Learned estimates of DFT results for materials that may not exist (not first-principles results).

AlCoSc(101) surface in Pnma / an ML model of the study of adsorption in HSE06+D4 (starting from r²SCAN's structures) / H adsorption energy (HSE06+D4) -1.1 eV
Ca2O8Ti3(100) surface in C2/m / an ML model of the study of adsorption in HSE06 (starting from r²SCAN's structures) / energy of adsorption of H2O from the Heyd–Scuseria–Ernzerhof (HSE06) functional -0.8 eV
CoAl3 in Pnma, (112) surface / ML-RPBE / hydrogen adsorption energy calculated with the RPBE functional -0.5 eV
Al9AuNi2Si4Y(211) surface in P4_2/mnm / an ML model of the study of adsorption in HSE06 (starting from r²SCAN's structures) / ΔE_H* (HSE06) -0.5 eV